Rough figures, taken from calculations and perturbed at random

When Cl on O's site next to Si on Al's site in α-Al2O3 in R-3c is calculated with approximate HSE06 (remark: Cl_O–Si_Al(-2) has rearranged away from the named sites; the host may rearrange around Cl_O–Si_Al(-2); the host may rearrange around Cl_O(-1)), the pair binding energy (Cl_O(-1) + Si_Al(-1) → Cl_O–Si_Al(-2)) is 2.49 eV.
When fluorine at an oxygen site beside carbon on the oxygen site in HfO2 in Pca21 is calculated with approximate HSE06, the binding energy (positive if they attract) (Fermi level at the conduction band's bottom) is 0.14 eV.
When a F_O substitution paired with zirconium at an yttrium site in bixbyite Y2O3 is calculated with approximate HSE06, the association energy for F_O(-1) + Zr_Y(-1) → F_O–Zr_Y(-2) is 0.33 eV.
When the nearest-neighbour configuration of one Si atom in place of a host Hf atom and a single La atom replacing Hf in Hf0.5Zr0.5O2 in hafnia's polar orthorhombic form, with Hf and Zr in alternate (001) planes is calculated with approximate HSE06, the binding energy, neutral complex from neutral partners is 1.51 eV.